Estimated by a model fitted to DFT

{"formula": "monoclinic ZrO2", "case": "Zr on O's site next to interstitial Na", "xc": "ML-HSE06", "binding energy (positive if they attract) (Fermi level at the host's own trapped hole's level) [eV]": -0.68}